Within ML-r2SCAN+rVV10 with HSE06 band edges, monoclinic VS₄(111̄) with an orthorhombic FeP₂(101) overlayer is found to have a valence offset (film less substrate) of -0.1 eV. Within ML-r2SCAN+rVV10 with HSE06 band edges, rhombohedral NaTlO₂(101̄1) with an orthorhombic LiC(112) overlayer is found to have a valence offset (film less substrate) of -0.2 eV. rhombohedral LaAlO₃(112̄0) with a cubic BaF₂(111) overlayer was studied in ML-r2SCAN+rVV10 with HSE06 band edges, where its valence offset (film less substrate) equals -2.9 eV. hexagonal perovskite Ba₅Ta₄O₁₅(0001) with a trigonal SiO₂(011̄1) overlayer was studied in ML-r2SCAN+rVV10 with HSE06 band edges, where its valence offset (film less substrate) equals -3.7 eV. orthorhombic PbCl₂(101) with a SiO₂(001) [I4̄2d] overlayer was studied in ML-r2SCAN+rVV10 with HSE06 band edges, where its valence offset (film less substrate) equals -1.7 eV. trigonal BaSb₂O₆(112̄0) with a hexagonal BN(0001) overlayer was studied in ML-r2SCAN+rVV10 with HSE06 band edges, where its valence offset (film less substrate) equals 2.1 eV. Within ML-r2SCAN+rVV10 with HSE06 band edges, Fd-3m Gd2Ti2O7(100) on I-4 InPS4(100) (remark: 4f levels left out) is found to have a valence offset (film less substrate) of -1.1 eV. Within ML-r2SCAN+rVV10 with HSE06 band edges, tetragonal AgAuF₄(110) with a cubic SrF₂(110) overlayer is found to have a valence offset (film less substrate) of -2.1 eV. Within ML-r2SCAN+rVV10 with HSE06 band edges, cubic GaAs(111)A with a tetragonal PdSe(001) overlayer, lattice match 2 is found to have a valence offset (film less substrate) of -0.4 eV. Within ML-r2SCAN+rVV10 with HSE06 band edges, cubic ZrO₂(110) with an orthorhombic CaSO₄(010) overlayer is found to have a valence offset (film less substrate) of -1.5 eV. Within ML-r2SCAN+rVV10 with HSE06 band edges, tetragonal InGaAs₂(001) [zincblende (100)] with a cubic BaZrO₃(100) overlayer, lattice match 4 is found to have a valence offset (film less substrate) of -2.4 eV. ScSb(100) [F4̄3m] with a cubic KBr(100) overlayer was studied in ML-r2SCAN+rVV10 with HSE06 band edges, where its valence offset (film less substrate) equals -3.4 eV. cubic SiGe(110) with a tetragonal Ba₂ZrO₄(001) overlayer was studied in ML-r2SCAN+rVV10 with HSE06 band edges, where its valence offset (film less substrate) equals -2.8 eV. anti-Ruddlesden-Popper Ca₄P₂O(001) with a tetragonal TeO₂(100) overlayer was studied in ML-r2SCAN+rVV10 with HSE06 band edges, where its valence offset (film less substrate) equals -2.2 eV. monoclinic Ba₂ZnO₃(010) with a monoclinic Ga₂O₃(100) overlayer was studied in ML-r2SCAN+rVV10 with HSE06 band edges, where its valence offset (film less substrate) equals -2.8 eV. Within ML-r2SCAN+rVV10 with HSE06 band edges, P21/m TiS3(001) on I41/a ZrGeO4(001) is found to have a valence offset (film less substrate) of 2.9 eV. rhombohedral Ba₂NF(101̄4) with a rock-salt NiO(100) overlayer was studied in ML-r2SCAN+rVV10 with HSE06 band edges, where its valence offset (film less substrate) equals -0.9 eV. P3221 SiO2(10-10) on I-42d CuAlTe2(110) was studied in ML-r2SCAN+rVV10 with HSE06 band edges, where its valence offset (film less substrate) equals -3.9 eV. Within ML-r2SCAN+rVV10 with HSE06 band edges, tetragonal LaOBr(001) with a cubic BeS(100) overlayer is found to have a valence offset (film less substrate) of 1.6 eV. Within ML-r2SCAN+rVV10 with HSE06 band edges, cubic Si(110) with a cubic LiBr(100) overlayer, lattice match 3 is found to have a valence offset (film less substrate) of -2.7 eV. Within ML-r2SCAN+rVV10 with HSE06 band edges, tetragonal Sr₄P₂O(001) with a rhombohedral MgTiO₃(0001) overlayer is found to have a valence offset (film less substrate) of -3.9 eV. Within ML-r2SCAN+rVV10 with HSE06 band edges, P63/mmc LaSeF(0001) on I41/amd SrCu2O2(100) is found to have a valence offset (film less substrate) of -0.1 eV. Pm-3m KMgF3(100) on P63mc GaN(11-20) was studied in ML-r2SCAN+rVV10 with HSE06 band edges, where its valence offset (film less substrate) equals -4.1 eV. monoclinic V₂Se₉(110) with a cubic GeTe(110) overlayer was studied in ML-r2SCAN+rVV10 with HSE06 band edges, where its valence offset (film less substrate) equals 1.0 eV. tetragonal SnO₂(110) with a cubic BaZrO₃(100) overlayer, lattice match 3 was studied in ML-r2SCAN+rVV10 with HSE06 band edges, where its valence offset (film less substrate) equals 0.8 eV. R-3m RbSmO2(0001) on P-3m1 Mg3Nb6O11(0001) was studied in ML-r2SCAN+rVV10 with HSE06 band edges (remark: 4f levels left out), where its valence offset (film less substrate) equals -0.8 eV. Within ML-r2SCAN+rVV10 with HSE06 band edges, cubic Ge(100) with a rhombohedral YI₃(0001) overlayer is found to have a valence offset (film less substrate) of -2.5 eV. Within ML-r2SCAN+rVV10 with HSE06 band edges, rhombohedral AgScO₂(0001) with a hexagonal NaO(0001) overlayer is found to have a valence offset (film less substrate) of -0.2 eV. Within ML-r2SCAN+rVV10 with HSE06 band edges, cubic BaSnO₃(110) with a monoclinic ZrSe₃(001) overlayer is found to have a valence offset (film less substrate) of 1.8 eV. Within ML-r2SCAN+rVV10 with HSE06 band edges, P4/nmm SrHCl(001) on Ibam Ba2ZnBi2(011) is found to have a valence offset (film less substrate) of -3.9 eV. Within ML-r2SCAN+rVV10 with HSE06 band edges, P21/c La2SiO5(100) on C2/c SrGeO3(10-1), fit 2 is found to have a valence offset (film less substrate) of 0.9 eV. P4/nmm LaOF(001) on I4/mmm Rb2HgO2(001), fit 2 was studied in ML-r2SCAN+rVV10 with HSE06 band edges, where its valence offset (film less substrate) equals -1.8 eV.